Machine-learning estimates for known or invented materials (not calculations)

1. BaZrN2 (P4/nmm), La on Ba's site: ML-r2SCAN with HSE06 band edges (remark: further charges may be stable) E(0/+1) - E_VBM 2.09 eV
2. P63/mmc NiSb(10-10) on R-3m Sb2Te3(0001): ML-r2SCAN+rVV10 with HSE06 band edges (remark: this method failed a lab check) n-type SBH -0.06 eV
3. Al1 Au1 Ge1 Pr2 (P3̄m1): ML-r2SCAN bulk modulus B 75 GPa
4. ML WSe₂/Mo(111) interface: ML-r2SCAN+rVV10 with HSE06 band edges (remark: this method failed a lab check) n-type SBH 0.68 eV
5. Al1 C3 Ca2 N3 O5 (R3): ML-HSE06 estimated bandgap energy 5.93 eV
6. glassy As₆₇Ga₉Ge₁₀Sb₁₄: an ML model of a learned potential mass per unit volume 4.98 g/cm^3
7. Ag1 F6 Y1 Zn1 (P3̄1c): ML-r2SCAN CBM effective mass 0.57 mₑ
8. Ge1 Sn6 (P1): ML-r2SCAN, quasi-harmonic to first order α_V/3 at room temperature (r2SCAN) 7.0 ×10⁻⁶ K⁻¹
9. ordered Mg₀.₂₅Zn₀.₇₅S (P4̄3m): ML-r2SCAN static ε_r 8.0
10. F6 Ir1 Na1 Rb2 (C2/m): ML-r2SCAN estimated bandgap energy 2.96 eV
11. Mn5O6(TeO3)2 (P-1): ML-r2SCAN+U bulk modulus B 72 GPa
12. Au2 Be6 Hf1 S11 Zn2 (Cc): ML-r2SCAN+rVV10 (remark: without LO-TO splitting) highest Γ-point phonon frequency 605 1/cm